Approximate values from a learned model for real and hypothetical materials:

1. (100)-oriented Pb7H6AgF3N4O3S surface (space group No. 4), from the bulk band edges: ML-HSE06 valence band maximum below the vacuum level 5.20 eV
2. Sr2CdAsP (space group Cmc21), Pr on Cd's site, in the growth that favours it most: ML-r2SCAN+rVV10 with HSE06 band edges (remark: further charges may be stable) formation energy with the Fermi level at midgap 1.18 eV
3. Ba0.5Sr0.5Hf0.5Sn0.5O3/potassium tantalate interface grown on LaScO3(001): an ML model of a dielectric-dependent hybrid+SOC (remark: this method failed a lab check) electron barrier from Ba0.5Sr0.5Hf0.5Sn0.5O3 into KTaO3 -2.67 eV
4. rubidium arsenate (Rb3AsO4) (space group No. 160): ML-r²SCAN electronic contribution to the dielectric constant 2.47
5. chromium germanium carbide (Cr2GeC) (space group No. 194), (10-10)-oriented surface: ML-PBEsol E_surf 1.76 J m-2
6. AuPO3 (space group No. 149): ML-r2SCAN+rVV10 modulus of elasticity in shear 16.8 GPa
7. (011)-oriented TiPt6Ge6 surface (space group No. 71): ML-r²SCAN vacuum work function 4.78 eV
8. Y8LiSe (space group No. 156): ML-r²SCAN predicted E_g 0.00 eV
9. Dy2C2Ge (space group No. 12): ML-HSE06 formation energy per atom -0.55 eV/atom
10. Nb2CS2/single-layer zirconium trisulfide junction: ML-r2SCAN+rVV10 with HSE06 band edges (remark: this method failed a lab check) n-type barrier height 1.04 eV
11. lithium zinc nitride (110) (F-43m)/hafnium oxide (100) (P42/nmc) stack: ML-r2SCAN+rVV10 (remark: this method failed a lab check) work per unit area to separate the interface into two free surfaces 2.26 J m-2
12. (10-11)-oriented ScZrInB3 surface (space group No. 164): ML-r²SCAN adsorption energy of CH3 calculated with the r²SCAN functional -0.22 eV
13. zirconium trisulfide (001) (P21/m) on copper aluminum oxide (11-20) (P63/mmc): ML-r2SCAN+rVV10 with HSE06 band edges hole barrier from ZrS3 into CuAlO2 -0.99 eV
14. 4H-SiC(000-1) covered by V3B2: ML-r2SCAN with HSE06 band edges (remark: this method failed a lab check) n-type barrier height 1.41 eV
15. Sr2CoMoO6 (space group No. 14): ML-r2SCAN+U hole mass 4.9 m0
16. Nd2Fe3CuIrRh (space group No. 123): ML-r²SCAN plasma frequency ω_p 2.74 eV
17. SrPdScN (space group No. 129): ML-r²SCAN modulus of elasticity in shear 36.6 GPa
18. Si1−xGex (x = 0.8125)/Si1−xGex (x = 0.375) interface grown on Si0.25Ge0.75(110): ML-HSE06+SOC (remark: this method failed a lab check) electron barrier from Si0.1875Ge0.8125 into Si0.625Ge0.375 -0.24 eV
19. BaZr4(PO4)6 (space group No. 148), point defect S_O, under the most favorable growth conditions for the defect: ML-r2SCAN with HSE06 band edges (remark: further charges may be stable) formation energy with the Fermi level at midgap 1.08 eV
20. copper(100) (Fm-3m) contact on indium phosphide (110) (F-43m): ML-r2SCAN+rVV10 with HSE06 band edges (remark: this method failed a lab check) n-type barrier height 0.34 eV
21. (010)-oriented Be2CoSbS2 surface (space group No. 44): ML-r²SCAN valence band maximum below the vacuum level 5.03 eV
22. HfCuAg (space group P-62m), (11-20) surface: ML-r²SCAN E_surf 1.78 J m-2
23. a-Si0.83Sr0.17O0.822N0.672: ML-r2SCAN+rVV10 (remark: a learned potential made the glass) Young's modulus 117 GPa
24. a-Zr0.77Hf0.23O1.381N0.413: ML-r²SCAN (remark: a learned potential made the glass) ε_s 26.1
25. Ta29Ti19Y17Si35 amorphous alloy (at.%): ML-r²SCAN (remark: a learned potential made the glass) material density 7.64 g/cm³
26. lanthanum hexaboride (111) (Pm-3m) contact on zinc indium selenide (100) (I-4): ML-r2SCAN+rVV10 with HSE06 band edges (remark: this method failed a lab check) n-type barrier height 0.23 eV
27. Li2VO(As2O7) (space group No. 14), (100)-oriented surface, from the bulk band edges: ML-HSE06 valence band maximum below the vacuum level 8.36 eV
28. calcium monosilicide (CaSi) (space group No. 63), (100)-oriented surface: ML-r²SCAN vacuum work function 2.79 eV
29. Cs2Sr2I4Cl2·Ag2O (space group No. 7): ML-r2SCAN+rVV10 predicted E_g 3.01 eV
30. Cs2HgBr3I (space group Immm): ML-r2SCAN+rVV10 average electron effective mass 0.34 m0
31. Ca2CuZn2P3 (space group No. 194), point defect Li_Ca: ML-HSE06 (remark: further charges may be stable) acceptor level (-/0) above E_v 0.03 eV
32. zinc selenide/In0.0625Al0.625Ga0.3125As interface grown on GaAs(001): ML-HSE06+SOC (remark: this method failed a lab check) electron barrier from ZnSe into In0.0625Al0.625Ga0.3125As 0.29 eV